crystal, space group, theory, result
Na3CrCl6, P-31c, ML-r²SCAN+U+rVV10, Debye characteristic temperature from the first moment of the phonon spectrum 332 K
Ca2ZnMoO6, "R3, No. 146", ML-r²SCAN shifted to the HSE06 gap, "E_onset (direct absorption, α = 10/μm) 4.11 eV"
Ba8MgZnFe3Rh2, "C2/m, No. 12", ML-DFT (r2SCAN), CIE L* 74.2
RbSr2PaO5, "Immm, No. 71", ML-r²SCAN + spin-orbit coupling, linear spin-splitting coefficient of the conduction band 0.0000 eV Å